# Machine-learning estimates for materials that may not exist (not calculations)

Calculations on Sn2Bi2S6 (No. 12) with ML-r²SCAN+rVV10 yield a hole mass of 0.52 m_e.
With ML-HSE06 with spin-orbit coupling where it matters, averaged at 300 K, over all directions, we obtain for LaZnAsSe (No. 166) a mean hole mass in HSE06 of 0.75 mₑ.
With ML-r²SCAN+rVV10, we obtain for LiAg3I4Br16 (No. 15) a hole mass of 3.09 m_e.
With ML-r²SCAN+rVV10, we obtain for C13H11N3O5 (No. 4) a hole mass of 8.8 m_e.
With ML-r²SCAN+rVV10, we obtain for Ba(IO3)2 (barium iodate) (No. 14) a hole mass of 4.3 m_e.
With ML-r²SCAN, we obtain for La3ThO6I (C2/m) a hole mass of 2.19 m_e.
With ML-r²SCAN, we obtain for ordered Ba0.5Ca0.5Hf0.5Zr0.5O3 (No. 216) a hole mass of 1.93 m_e.
With ML-r²SCAN+rVV10, we obtain for C8H8Br2CdN2S2 (No. 2) a hole mass of 4.9 m_e.
With ML-r²SCAN+U+rVV10, we obtain for MnZrCl6 (R-3) a hole mass of 6.7 m_e.
With ML-r²SCAN, we obtain for CsNaMgH4 (C2/m) a hole mass of 1.61 m_e.
Calculations on C18H13LaFN (No. 2) with ML-r²SCAN+rVV10 yield a hole mass of 8.5 m_e.
Calculations on Sm3Al6Ga4B3O24 (No. 15) with ML-r²SCAN yield a hole mass of 7.3 m_e.
Calculations on Ra4Mg4Si3Ir2O19 (No. 12) with ML-r²SCAN yield a hole mass of 10.0 m_e.
With ML-r²SCAN, we obtain for Ni4OF6 (P42/nmc) a hole mass of 5.4 m_e.
Calculations on ordered Na0.25Li0.75ErO2 (No. 2) with ML-r²SCAN+U yield a hole mass of 2.86 m_e.
Calculations on ordered Ba0.25Sr0.75CaCu3O5 (No. 10) with ML-r²SCAN, averaged at 300 K, over all directions yield a mean hole mass of 0.83 mₑ.
With ML-r²SCAN+rVV10, we obtain for RbLuW3S14 (No. 154) a hole mass of 5.0 m_e.
Calculations on NaGa5Te8 (No. 5) with ML-r²SCAN+rVV10 yield a hole mass of 0.67 m_e.
Calculations on pyrochlore neodymium ruthenate with ML-r²SCAN yield a hole mass of 2.38 m_e.
Calculations on Nd4SnO8 (No. 62) with ML-r²SCAN yield a hole mass of 3.10 m_e.
Calculations on RbSrHgBr5 (C2) with ML-r²SCAN+rVV10 yield a hole mass of 3.21 m_e.
Calculations on Rb2Li6PtO6 (No. 148) with ML-r²SCAN yield a hole mass of 4.8 m_e.
Calculations on C18H20Cu2I2Ti2O4Se2 (P-1) with ML-r²SCAN+rVV10 yield a hole mass of 7.1 m_e.
Calculations on Sc2TeSe2 (No. 166) with ML-r²SCAN yield a hole mass of 0.43 m_e.
With ML-r²SCAN+U, we obtain for LiNi8Ag7SbAu7F48 (Pm) a hole mass of 12.6 m_e.
Calculations on FrKSnO3 (No. 15) with ML-r²SCAN yield a hole mass of 4.1 m_e.
Calculations on SbTeBr (No. 62) with ML-r²SCAN yield a hole mass of 0.77 m_e.
With ML-r²SCAN+U, we obtain for CuOsF6 (No. 2) a hole mass of 5.0 m_e.
With ML-r²SCAN, we obtain for Ba2Al(SO4)2ClF2·4H2O (I4/m) a hole mass of 12.6 m_e.
With ML-r²SCAN+U, we obtain for GaWO(PO4) (No. 15) a hole mass of 1.40 m_e.
With ML-r²SCAN+rVV10, we obtain for C12H10CdSe2 (No. 14) a hole mass of 3.6 m_e.
Calculations on Pd2CrO6 (No. 2) with ML-r²SCAN+rVV10 yield a hole mass of 3.7 m_e.